Estimates, from a fitted model

Columns: ML-estimated energy gap [eV]; ML-estimated energy of formation [eV/atom]; ML-estimated bulk modulus [GPa]; ML-estimated polycrystalline Young's modulus [GPa]
BaAg<sub>2</sub>GeTe<sub>4</sub> 0.93 -0.60 30.1 33
BaMnSO 2.33 -2.17 58 70
ZnBiS<sub>3</sub> 1.49 -0.50 41.0 53
K<sub>2.85</sub>Na<sub>0.15</sub>YB<sub>2</sub>O<sub>6</sub> 5.45 -2.79 60 70
InGaCuO<sub>4</sub> 2.29 -1.72 162 160
Bi<sub>2</sub>Te<sub>2.2</sub>Se<sub>0.8</sub> 0.24 -0.19 38.0 48
KSmZnSe<sub>3</sub> 2.46 -1.59 28.9 43
Ca<sub>0.93</sub>Dy<sub>0.07</sub>SnO<sub>3</sub> (No. 62) 4.64 -2.65 167 210